Estimates, from a fitted model

# ML-estimated formation enthalpy [eV/atom]; ML-estimated melting point [K]; ML-estimated elastic modulus E [GPa]
TiAg2Cl6, -1.27 640 23
CuRuO3, -0.99 1300 170
molybdenum monoarsenide, -0.33 1900 270
TaRhB, -0.66 2200 340
BaBeS2, -1.80 1700 80
RbBiBr3, -1.22 730 18
Zr3Cu, -0.14 1400 110
CaH4Br2O2, -1.52 610 29